Estimates, from a fitted model

ML-estimated thermal conductivity [W/mK]
Zn2Si is 8.5
TmTbAl [No. 194] is 7.4
ErInGe2TeSe4 is 0.58
Mn3Ge2Te6 [No. 163] is 1.50
Hg2BaTe3 [No. 164] is 0.466
SnNiAg is 44.0
V3HSe2O12 is 1.95
CeKS12I4 is 1.11
In2TeS2 is 1.40
MnCa6O8 is 4.65
WTb2N4 is 5.8
Ga5Al2As3P4 is 12.9
Yb2HgS4 [Fd-3m] is 1.58
BaSr3S4 is 3.96
PdZrY is 8.3
AlLaTeO6 is 5.4